Surrogate-model predictions

Calculations on a complex of Ca at a Mo site and a Na_Mo substitution in molybdenite (MoS2) [P63/mmc] with ML-HSE06 (remark: shallow levels aren't counted) yield a 0/-1 level relative to the VBM of 0.16 eV.
Calculations on the H_i defect as a nearest neighbour of a single Ca atom replacing Si in sinoite (Si2N2O) with surrogate HSE06 (remark: shallow levels aren't counted) yield a 0/-1 level, VBM-referenced of 1.51 eV.
Calculations on the nearest-neighbour pair of one Hf atom in place of a host Ga atom and Be at a site normally held by Ga in InGaZnO4 [P2/m] (an ordered alloy) with ML-HSE06 (remark: shallow levels aren't counted) yield a location of ε(+1/0) above the valence band edge of 0.4 eV.
With ML-HSE06, we obtain for an extra, interstitial copper atom beside a copper atom occupying an aluminum site in zinc-blende AlAs [F-43m] (remark: shallow levels aren't counted) a ε(0/-1) − E_V of 0.58 eV.
Calculations on the W_Zr substitutional defect adjacent to Lu on the Zr sublattice in HfZrO4 [Pc] (an ordered alloy) with surrogate HSE06 (remark: shallow levels aren't counted) yield a (-4/-5) level measured from the valence band maximum of 5.5 eV.
With ML-HSE06, we obtain for Si on C's site next to interstitial Li in C [Fd-3m] (remark: shallow levels aren't counted) a 0/-1 charge-state transition energy above the VBM of 4.41 eV.
Calculations on the F_O-S_O pair in quartz (SiO2) [P3221] with ML-HSE06 (remark: shallow levels aren't counted) yield a transition level above valence band (+1/-1) of 5.11 eV.
With estimated HSE06, we obtain for Ba on the Y site paired with a Ge atom occupying an Y site in cubic Y2O3 [Ia-3] (remark: shallow levels aren't counted) a transition level above valence band (+1/0) of 0.86 eV.
Calculations on the Li_i-Li_i complex in zinc-blende GaAs with surrogate HSE06 (remark: shallow levels aren't counted) yield a +2/0 level, VBM-referenced of 1.26 eV.
Calculations on the first-neighbour pair formed by a single Te atom replacing Si and substitutional Ni on the C site in 3C-SiC with ML-predicted HSE06 (remark: shallow levels aren't counted) yield a +3/+2 ionization level above the VBM of 0.08 eV.
Calculations on a silicon atom occupying a hafnium site beside a P_Hf substitution in HfO2 [Pca21] with surrogate HSE06 (remark: shallow levels aren't counted) yield a transition level for -3/-5 relative to the VBM of 5.41 eV.
Calculations on the first-neighbour pair formed by substitutional Ba on the Sn site and the O monovacancy in litharge-type SnO with ML-predicted HSE06 (remark: shallow levels aren't counted) yield a +2/0 ionization level above the VBM of 0.43 eV.
With ML-HSE06, we obtain for Cl on O's site next to Mg on Zr's site in zircon (ZrSiO4) (remark: shallow levels aren't counted) a transition level for +1/0 relative to the VBM of 0.71 eV.
With ML-HSE06, we obtain for C replacing a P atom beside Ag on the In site in zinc-blende InP [F-43m] (remark: shallow levels aren't counted) a -1/-2 level relative to the VBM of 0.63 eV.
Calculations on a pair made of the vanadium interstitial and the chromium interstitial in diamond cubic elemental silicon with ML-estimated HSE06 (remark: shallow levels aren't counted) yield a transition level above valence band (+1/0) of 1.06 eV.
With estimated HSE06, we obtain for the nearest-neighbour pair of Mn occupying one Ga site and Cu occupying one Ga site in 3C-GaP (remark: shallow levels aren't counted) a (0/-1) level measured from the valence band maximum of 0.29 eV.
With ML-HSE06, we obtain for the first-neighbour pair formed by an interstitial F atom and Mg substituting for W in bulk 2H-WSe2 (remark: shallow levels aren't counted) a location of ε(-2/-3) above the valence band edge of 1.18 eV.
With ML-predicted HSE06, we obtain for a Si_B substitution beside substitutional lithium on the boron sublattice in h-BN (remark: shallow levels aren't counted) a transition level above valence band (-2/-3) of 5.17 eV.
With ML-predicted HSE06, we obtain for a complex of Ba on the Ga site and Mg substituting for Ga in wurtzite GaN [P63mc] (remark: shallow levels aren't counted) an energy of the -1/-2 transition above the valence band top of 1.69 eV.
Calculations on a complex of the Ru-on-Ge substitution and interstitial H at nearest-neighbour separation in zinc-blende SiGe (an ordered alloy) with ML-HSE06 (remark: shallow levels aren't counted) yield a location of ε(0/-1) above the valence band edge of 0.93 eV.
With ML-predicted HSE06, we obtain for Be on Zr's site next to interstitial F in monoclinic ZrO2 (remark: shallow levels aren't counted) a thermodynamic charge transition level (-1/-3) from the valence band of 2.29 eV.
With ML-HSE06, we obtain for the C_O-F_i complex in ceria (CeO2) [Fm-3m] (remark: shallow levels aren't counted) a position of the -1/-3 level above the VBM of 3.06 eV.
Calculations on an extra Co atom between lattice sites in the first coordination shell of B at a site normally held by Al in wurtzite AlN with ML-HSE06 (remark: shallow levels aren't counted) yield a transition level above valence band (+3/+2) of 0.35 eV.
With surrogate HSE06, we obtain for a complex of antimony on the boron site and interstitial nitrogen in cubic BAs [F-43m] (remark: shallow levels aren't counted) a transition level above valence band (0/-1) of 1.81 eV.
Calculations on the nearest-neighbour configuration of one Cd atom in place of a host Al atom and Cl substituting for O in α-Al2O3 with surrogate HSE06 (remark: shallow levels aren't counted) yield a position of the 0/-2 level above the VBM of 8.04 eV.
Calculations on Be on Ge's site next to P on O's site in rutile GeO2 with ML-estimated HSE06 (remark: shallow levels aren't counted) yield a -1/-2 ionization level above the VBM of 2.59 eV.
Calculations on a nearest-neighbor pair of interstitial lithium and a sodium atom occupying a tin site in rutile SnO2 [P42/mnm] with ML-HSE06 (remark: shallow levels aren't counted) yield a +2/+1 level relative to the VBM of 0.05 eV.
With ML-predicted HSE06, we obtain for a nearest-neighbor pair of a Ta_Hf substitution and cadmium in place of one silicon atom in HfSiO4 [I41/amd] (remark: shallow levels aren't counted) a transition level for -2/-3 relative to the VBM of 6.47 eV.
With ML-predicted HSE06, we obtain for Si on the S site next to Ta at a Zn site in zinc-blende ZnS (remark: shallow levels aren't counted) a (+1/0) level measured from the valence band maximum of 1.02 eV.
Calculations on an extra C atom between lattice sites and substitutional Ca on the Mg site on neighbouring sites in rock-salt MgO with ML-HSE06 (remark: shallow levels aren't counted) yield a position of the +2/+1 level above the VBM of 2.38 eV.
With surrogate HSE06, we obtain for the Ca_Zn-V_Zn pair in zinc-blende ZnSe [F-43m] (remark: shallow levels aren't counted) a ε(-1/-2) above the valence band maximum of 0.76 eV.
With estimated HSE06, we obtain for the first-neighbour pair formed by a single C interstitial and one Ti atom in place of a host Si atom in β-Si3N4 (remark: shallow levels aren't counted) a transition level above valence band (+2/+1) of 0.93 eV.